Output of a DFT surrogate for real and hypothetical materials:

Q: What does ML-r²SCAN+rVV10 give for ZrIn31Sb16As16 (space group P2_1/m, #11)?
A: The heat of formation is -0.24 eV/atom.

Q: What does ML-DFT (r2SCAN) give for Rb2Cu3InF12 (space group C2/m, #12)?
A: The heat of formation is -2.35 eV/atom.